Q: What does ML-r2SCAN+rVV10 give for tetragonal ZnGa2GeP4 (space group I-4)?
A: The volume is 20 Å³/atom.